# Machine-learning estimates for materials that may not exist

When the Ni host with Bi solute at T = 450 K is calculated with ML-r2SCAN, the intergranular segregation free energy is -1.16 eV.
When the Ag host with H solute at T = 600 K is calculated with ML-r2SCAN, the intergranular segregation free energy is 0.00 eV.
When the W host with La solute at T = 550 K is calculated with ML-r2SCAN, the intergranular segregation free energy is -2.70 eV.
When Ta in Al at 800 K is calculated with ML-r2SCAN, the intergranular segregation free energy is -0.31 eV.
We ran ML-r2SCAN on the Al host with Mg solute at T = 550 K and found that its intergranular segregation free energy is -0.32 eV.
We ran ML-r2SCAN on the Ni host with Si solute at T = 900 K and found that its intergranular segregation free energy is -0.38 eV.
We ran ML-r2SCAN on the Ni host with Cr solute at T = 500 K and found that its intergranular segregation free energy is -0.19 eV.
When Se in Au at 450 K is calculated with ML-r2SCAN, the intergranular segregation free energy is -0.50 eV.
When Mn in Al at 650 K is calculated with ML-r2SCAN, the intergranular segregation free energy is -0.09 eV.
When the Co host with Cr solute at T = 900 K is calculated with ML-r2SCAN, the intergranular segregation free energy is -0.20 eV.
We ran ML-r2SCAN on the Cu host with Tl solute at T = 500 K and found that its intergranular segregation free energy is -0.75 eV.
We ran ML-r2SCAN on the Cu host with Tl solute at T = 700 K and found that its intergranular segregation free energy is -0.73 eV.